Estimates, from a fitted model

Columns: ML-estimated bulk modulus [GPa]; ML-estimated highest phonon frequency [cm⁻¹]
CoLi = 62, 430
PbMoS4 = 34.6, 510
C0.9975Al0.0025 = 439, 1400
LuIn0.99Al0.01Au2 = 113, 160
Ru4HfP12 = 185, 510
MoCr2N6 = 254, 980
CrNd6O12 = 134, 720
Sr0.55Fe0.45O = 105, 580
Al0.25Fe0.75O2H = 153, 1900
CrSiO4 = 116, 1000
Ag3Fe3Ga5K6F30 = 58, 600
ReSrH9 = 26.5, 2100
RbCrO2 = 129, 570
MnS2O4 = 40.5, 1000
SnV2O7 [Pa-3] = 51, 1000
TaSb = 138, 210
Os3B2 [Pnma] = 381, 620
K2SeBr5.88Cl0.12 = 16.6, 240
BaCaSi2O6 = 82, 1100
HfCrCN = 267, 730
Mo3ZnCoO8 = 169, 800
Al2GeMoSe2S = 52, 470
MnDyBaSb3 = 44.4, 200
Ti3Ca2O8 = 137, 760
RbPtCO3F = 35.3, 1500
PtCuCoKF9 = 38.3, 650
PtSrF6 = 25.6, 620
CdY2O4 = 138, 590
Na2SbO4 = 64, 760
Al2Mn [P6_3/mmc] = 97, 380
VH4As4O6I [P6/mmm] = 27.2, 2100
CoBr3 = 14.9, 280